Surrogate-model predictions

According to surrogate r2SCAN+rVV10, Pnma SrRuO3(100) on R-3 CaSnO3(10-14) (remark: this method failed a lab check: work of separation) has a work of separation of 1.9 J/m².

At the surrogate r2SCAN+rVV10 level, a film of hexagonal Nb5N6(0001) on rutile-type RuO2(101) shows a work of separation of 3.2 J/m².

At the surrogate r2SCAN+rVV10 level, a film of face-centered cubic Pb(100) on tetragonal Bi2OS2(001) (remark: this method failed a lab check: work of separation) shows a work of separation of 0.4 J/m².

According to surrogate r2SCAN+rVV10, the Nb(110)/Ga2O3(11−20) (corundum structure) interface (remark: this method failed a lab check: a work of adhesion's change between two substrates) has a work of separation of 3.3 J/m².

At the surrogate r2SCAN+rVV10 level, a film of cubic CrN(100) on zircon-type TaBO4(110) shows a work of separation of 1.2 J/m².

At the surrogate r2SCAN+rVV10 level, a film of cubic TiW(111) [bcc (111)] on rhombohedral Fe2O3(0001) (remark: this method failed a lab check: work of separation) shows a work of separation of 4.2 J/m².

At the surrogate r2SCAN+rVV10 level, a film of orthorhombic SrCaGe(100) on orthorhombic PbBr2(100) shows a work of separation of 1.1 J/m².

At the surrogate r2SCAN+rVV10 level, the CoAl(110)/MoN-ended MoN(11−20) (δ-MoN type) interface (remark: this method has passed no lab check, and failed one on pairs that react) shows a work of separation of 3.3 J/m².

According to surrogate r2SCAN+rVV10, a film of cubic YNiBi(100) on tetragonal SnO2(110) has a work of separation of 1.9 J/m².

At the surrogate r2SCAN+rVV10 level, Ti(0001) on W-ended WC(0001) (tungsten carbide structure) (remark: this method has passed no lab check, and failed one on pairs that react) shows a work of separation of 5.3 J/m².

At the surrogate r2SCAN+rVV10 level, a film of rutile-type RuO2(101) on hexagonal SrAgP(10-10) (remark: this method failed a lab check: work of separation) shows a work of separation of 0.8 J/m².

According to surrogate r2SCAN+rVV10, a film of cubic Li2S(110) on tetragonal CaHCl(001) has a work of separation of 0.4 J/m².